Surrogate-model predictions

ML-estimated r²SCAN+rVV10 predicts that P42/mnm IrO2(101) on P-3m1 CaMg2Sb2(0001) (remark: this method failed a lab check: work of separation) has a work of separation of 2.01 J/m².
ML-estimated r²SCAN+rVV10 gives Pm-3m LaCd(100) on Im-3m K(111) a work of separation of 0.72 J/m².
ML-estimated r²SCAN+rVV10 predicts that Pm-3m ErMg(100) on I4/mmm WSi2(110) has a work of separation of 3.29 J/m².
ML-estimated r²SCAN+rVV10 gives F-43m GaAs(111)B on P63/mmc WS2(0001) a work of separation of 0.28 J/m².